formula & method & remark & formation energy [eV/atom] \\
\hline
non-crystalline Si28.3Al8.5O51.2N12 & ML-DFT-r2SCAN & a learned potential made the glass & -2.52 \\
non-crystalline Mg-Al-Si-O (cation ratio Mg:Al:Si = 64:21:15) & ML-DFT-r2SCAN & a learned potential made the glass & -2.92 \\